Pt$_{5}$Ga$_{3}$/Ge(111) metal-semiconductor junction / ML-r²SCAN with HSE06 band edges (remark: this method failed a lab check) / electron barrier: 0.71 eV
CaPd2Ru [P63/mmc] / ML-r²SCAN, quasi-harmonic to first order / mean linear thermal expansion at 300 K by r2SCAN: 12.7 10⁻⁶/K